## C₉H₈O₄ (space group I422)
ML-DFT-HSE06 results
predicted bandgap: 4.38 eV

## C12H8Cl6O2 (space group P-1)
ML-DFT-HSE06 results
predicted bandgap: 4.14 eV